Estimates, from a fitted model

# ML-estimated high-frequency dielectric constant; ML-estimated bulk modulus [GPa]
Cd0.93Zn0.07As2, 11 45.6
AsSbSeS2, 12 25.4
YBrS, 4.3 24.6
Zn<sub>2</sub>Ti<sub>4</sub>MnO<sub>11</sub>, 4.8 175
CaHf<sub>4</sub>Zn<sub>3</sub>O<sub>12</sub> (Im-3), 4.1 184
HoBBr6, 3.5 12.7
Li4Be3H10, 3.5 27.2
Ta<sub>2</sub>AsS<sub>5</sub>, 14 54
PSb, 24 42.0
Lu<sub>3</sub>Bi<sub>2</sub>Cl<sub>15</sub>, 3.5 18.4
Hf0.91Y0.09O1.9, 4.4 194
Be<sub>2</sub>FeF<sub>7</sub>, 1.9 30.3
RbGaSe<sub>2</sub> (C2/c), 4.5 23.1
Mg<sub>7</sub>GdO<sub>12</sub> (Cm), 3.2 143
FeCo2S4, 15 101
Co0.2Mn0.8Cr2O4, 4.7 201